Rough figures, taken from calculations and perturbed at random

Within approximate r2SCAN meta-GGA, diffusion of interstitial N in SiC (F$\bar{4}$3m) (3C, q=+1, unpaired electrons: 2) (remark: If the spin changes on the way, to 0 unpaired electrons, the barrier in r2SCAN could be as low as 1.42 eV; If the spin changes on the way, to 0 unpaired electrons, the barrier in HSE06 could be as low as 1.19 eV) is found to have a three-dimensional migration energy of 3.08 eV.